# Approximate values from a learned model for known or invented materials

ML-r2SCAN+rVV10 gives I4/mmm Ba3In2O6(001) on 6H SiC(0001)B a shortest distance across of 1.65 Å.
ML-r2SCAN+rVV10 predicts that the NaInSe2(10-14) [R-3m]/SrHg(110) [Pm-3m] interface has a shortest distance across of 2.90 Å.